A fitted model's guesses for materials that may not exist:

ML-GGA-PBEsol predicts that the (010) face of C₄H₅GdN₂O₇S [P2₁/c, #14] has an ionisation energy of 6.51 eV.
ML-r²SCAN predicts that the (112) face of Li₂U₃V₂O₁₅ [I4₁/amd, #141] has an ionisation energy of 7.47 eV.
ML-r2SCAN+rVV10 predicts that the (100) face of TeS₂ [Cmce, #64] has an ionisation energy of 5.67 eV.
ML-r²SCAN gives the (010) face of K₂Pd₃Se₄ [Fddd, #70] an ionisation energy of 4.22 eV.